Compound	Space group	Method	Remark	Result
LiC5F3O2P4·2H2O	P1, triclinic	ML-r2SCAN+rVV10	-	mean electron effective mass 2.2 m_e
SbCl3	C2/m, monoclinic	ML-r2SCAN+rVV10	-	estimated band gap 3.4 eV
InSb/In0.125Al0.625Ga0.25Sb on InAs(110)	-	ML-HSE06+SOC	this method failed a lab check	hole barrier from the first layer into the second 0.5 eV
La5CuSi7Ag6	P4/mmm	ML-DFT-r2SCAN	-	bulk modulus 88 GPa
monolayer SnS2 on TaSe2	-	ML-r2SCAN+rVV10 with HSE06 band edges	this method failed a lab check	electron barrier 0.7 eV
BaZr0.75Sn0.25O3/PbTiO3 heterojunction grown on PrScO3(001)	-	an ML model of a dielectric-dependent hybrid+SOC	this method failed a lab check	electron barrier from the first layer into the second -1.9 eV
amorphous Si22Ga7Se57S14	-	ML-r2SCAN+D3	a learned potential made the glass	formation energy -0.4 eV/atom
a-Hf–Mg–O–N (31.8 at.% Hf, 8.4 at.% Mg, 35.3 at.% O and 24.5 at.% N)	-	ML-DFT-r2SCAN	a learned potential made the glass	static dielectric constant 22